ordered HoFe4Sn1.5Ge1.5H12 in Im-3, no. 204
functional: ML-r2SCAN+U
remark: without LO-TO splitting
maximum zone-center phonon frequency (no LO-TO splitting): 1726 1/cm

bilayer Ni2SbTe2
functional: ML-r2SCAN+rVV10
remark: this method failed a lab check
interlayer separation energy: 0.42 J/m²

ordered Al4.5In0.5AuHgSb in Cmmm, no. 65, (010) slab
functional: ML-RPBE
DFT-RPBE adsorption energy E_ads of C: 4.1 eV

MgAl4Se7 in P1, no. 1, (1-12) slab
functional: ML-r²SCAN
specific surface energy: 0.5 J/m²

Zn6Fe15Pt6C2 in P3, no. 143, (0001) slab
functional: ML-r²SCAN
specific surface energy: 1.4 J/m²

LaInWO6 in P-31c, at 300 K
functional: ML-r²SCAN
lattice thermal conductivity without isotope scattering: 3.2 W/mK

GaVO4 in I4_1/amd, no. 141, vacancy on the O sublattice
functional: ML-DD-RSH-CAM
remark: further charges may be stable
(+/0) charge transition level above the VBM: 4.5 eV

ScRh6Ir in Fm-3m, no. 225, Sc and Ir on each other's sites, charge: 0
functional: ML-r²SCAN
formation energy of a pair of neighbouring anti-site defects: 0.3 eV

TlVPHO7 in P2_1/c, no. 14
functional: ML-r2SCANh
optical dielectric constant: 3.4

Li24Cu3Ge in R-3m
functional: ML-r²SCAN
incompressibility: 19 GPa

ordered Sb2Te1.5S1.5 in R3m, no. 160, temperature: 300
functional: ML-r²SCAN
lattice contribution to the thermal conductivity at room temperature (directional average, single isotope per element, r2SCAN + BTE): 1.1 W/mK

junction between Al0.375Ga0.625As0.875Sb0.125 and GaPSb (62.5% Sb) (substrate: GaAs(110))
functional: ML-HSE06+SOC
remark: this method failed a lab check
CBO (GaP0.375Sb0.625 relative to Al0.375Ga0.625As0.875Sb0.125): -0.1 eV